Properties predicted by machine learning for known or invented materials.

When Ca2P2TeO9 in #2 is calculated with ML-r²SCAN, the formation enthalpy is -2.6 eV/atom.
We ran ML-r²SCAN+rVV10 on the Pt (001)–BaO-ended BaZrO3 (001) interface (remark: this method failed a lab check) and found that its ideal work of separation is 1.3 J/m^2.
We ran ML-r²SCAN with HSE06 band edges on a H interstitial defect in Pb3ZrTi2O9 in #25 (Δμ at the growth limit of lowest defect ΔH_f) (remark: further charges may be stable) and found that its formation energy (E_F = E_g/2) is 0.6 eV.
We ran ML-r²SCAN on AcLaInIrC in C2/c and found that its modulus of rigidity is 25 GPa.
We ran ML-r²SCAN on BaAg3Hg3Au2 in #160 and found that its modulus of rigidity is 13 GPa.
When the SiGe–amorphous Dy0.7Si0.3O1.65 interface is calculated with ML-r²SCAN with hybrid band edges (remark: a learned potential made the glass; this method failed a lab check; 4f levels left out), the conduction band offset E_c(Dy0.7Si0.3O1.65) − E_c(SiGe) is 2.5 eV.
We ran ML-RPBE on the (110) surface plane of Ta2NbO6 in #136 and found that its RPBE adsorption energy of H is -0.2 eV.
When TmVC2 in #38 is calculated with ML-r²SCAN, quasi-harmonic to first order, the average linear CTE at 300 K (r2SCAN) is 6 10⁻⁶/K.
When Li4N3 in #12 is calculated with ML-r²SCAN+rVV10, the formation enthalpy is -0.4 eV/atom.
When orthorhombic BaGeO3 (001) with a cubic Co2MnSi (110) overlayer is calculated with ML-r²SCAN+rVV10 with HSE06 band edges (remark: this method failed a lab check), the n-type Schottky barrier is 1.0 eV.
We ran ML-r²SCAN on Ho(SO3)Cl in #62 and found that its average electron effective mass is 4 m₀.
We ran ML-r²SCAN, from the Fermi surface on PrAu2Ga5 in Immm and found that its average plasma frequency ω_p is 4.9 eV.
We ran ML-HSE on non-crystalline Si0.7Al0.22La0.08O1.46N0.26 (remark: a learned potential made the glass) and found that its estimated bandgap energy with band tails included is 4.8 eV.
We ran ML-r²SCAN+rVV10 on Ba3TeS2 in #15 and found that its average electron effective mass is 0.4 m₀.
When a BaRu gate on amorphous Al2O3 is calculated with ML-r²SCAN (remark: a learned potential made the glass), the unrelaxed W_sep is 1.8 J/m^2.
When Hf6Sc2Zn4NiPd16Ru3 in #123 is calculated with ML-r²SCAN, the intraband plasma frequency is 2.7 eV.
We ran ML-HSE on Pb3Cr2C2O12 in Cc and found that its estimated energy band gap is 2.6 eV.
When non-crystalline Ta0.78Si0.22ON0.93 is calculated with ML-r²SCAN+rVV10 (remark: a learned potential made the glass), the elastic modulus is 136 GPa.
When a neutral Sn monovacancy in ordered Sn0.25Ge0.5Si0.25 in #7 (at the Sn-rich extreme) is calculated with ML-r²SCAN, the E_form is 2.8 eV.
We ran ML-r²SCAN on the (010) surface plane of La7Pd2Al2 in #12 and found that its surface energy is 0.9 J/m^2.
We ran ML-RPBE on the (110) surface plane of Ge3BiO in #221 and found that its RPBE adsorption energy of H is -0.1 eV.
We ran ML-r²SCAN+rVV10 with HSE06 band edges on hexagonal ScAl3C3 (0001) with a monoclinic NbAs2 (20-1) overlayer (remark: this method failed a lab check) and found that its n-type Schottky barrier is 0.8 eV.
When Ca2ZnS3 in P63/mcm is calculated with ML-HSE, the clamped-ion dielectric permittivity ε(∞) is 4.7.
We ran ML-RPBE on the (001) surface of Ba4Gd2Ti8Ge4O11 in Pmmm and found that its RPBE adsorption energy of N is 0.2 eV.